Within ML-r²SCAN+U shifted to the HSE06 gap, AgZn2Mn3O8 (C2/m, monoclinic) is found to have a birefringence at long wavelengths of 0.162. Within ML-r²SCAN+rVV10 shifted to the HSE06 gap, Mg2ScSbN4 (P2/c, monoclinic) is found to have a birefringence at long wavelengths of 0.138. Within ML-r²SCAN shifted to the HSE06 gap, CaAl9Ga6AsO23 (P21, monoclinic) is found to have a birefringence at long wavelengths of 0.032. Within ML-r²SCAN+rVV10 shifted to the HSE06 gap, Cd3Te2Se (Imm2, orthorhombic) is found to have a birefringence at long wavelengths of 0.0056. TlYTe2 (R-3m) was studied in ML-r²SCAN+rVV10 shifted to the HSE06 gap, where its birefringence at long wavelengths equals 0.065. Within ML-r²SCAN shifted to the HSE06 gap + spin-orbit coupling, Na3NdCl6 (R3) is found to have a birefringence at long wavelengths of 0.0054. RaSrMnS3 (Pnma, orthorhombic) was studied in ML-r²SCAN+rVV10 shifted to the HSE06 gap, where its birefringence at long wavelengths equals 0.0269. Within ML-r²SCAN+rVV10 shifted to the HSE06 gap, Te14H14AgN5O3 (P2/c, monoclinic) is found to have a birefringence at long wavelengths of 0.65.